Within ML-DFT (r2SCAN), a neutral O monovacancy in ZnCdSr14O16 (P4/mmm) (O-rich conditions) is found to have an E_f of 4.98 eV.

A neutral Ba monovacancy in BaO (baria) (Pbcm) (Ba-rich conditions) was studied in ML-r2SCAN+rVV10, where its E_f equals 6.91 eV.

Within ML-DFT (r2SCAN), a neutral Sc monovacancy in Sc3LuO6 (Ia-3) (Sc-rich conditions) is found to have an E_f of 13.85 eV.

Within ML-DFT (r2SCAN), a neutral C vacancy in Mo4WC5 (R-3m) (C-rich) is found to have an E_f of 1.30 eV.

A neutral O monovacancy in KReO4 (potassium tetraoxorhenate(VII)) (I4_1/a) (O-rich conditions) was studied in ML-r2SCAN+rVV10, where its E_f equals 4.29 eV.

Within ML-r2SCAN+rVV10, a neutral Y monovacancy in ScZrY (I4/mmm) (Y-rich conditions) is found to have an E_f of 2.30 eV.

Within ML-DFT (r2SCAN), a neutral Sc monovacancy in PdTa2Sc3NO10 (P2_1/c) (Sc-rich conditions) is found to have an E_f of 10.60 eV.

Within ML-DFT (r2SCAN), a neutral N monovacancy in Cr2Hf2N3 (C2/m) (N-rich conditions) is found to have an E_f of 3.02 eV.

A neutral S vacancy in PtS2 (Pnnm) (S-rich) was studied in ML-DFT (r2SCAN), where its E_f equals 1.88 eV.

Within ML-DFT (r2SCAN), a neutral S vacancy in CsCdInS3 (Cmcm) (S-rich) is found to have an E_f of 2.21 eV.

Within ML-r2SCAN+U, a neutral O monovacancy in C19H20O4 (P1) (O-rich conditions) is found to have an E_f of 2.35 eV.

A neutral Nd monovacancy in OsNdGeSi2 (I4mm) (Nd-rich conditions) was studied in ML-DFT (r2SCAN), where its E_f equals 4.92 eV.

A neutral O monovacancy in ZnCaO4 (I4_1/a) (O-rich conditions) was studied in ML-DFT (r2SCAN), where its E_f equals 0.36 eV.

A neutral Te monovacancy in In2GeTe (P4/mmm) (Te-rich conditions) was studied in ML-r2SCAN+rVV10, where its E_f equals 1.77 eV.

A neutral Tl vacancy in TlBi2Se3 (P-3m1) (Tl-rich) was studied in ML-DFT (r2SCAN), where its E_f equals 0.72 eV.

A neutral Zn vacancy in Mg6AuZn2 (P-3m1) (Zn-rich) was studied in ML-DFT (r2SCAN), where its E_f equals 0.53 eV.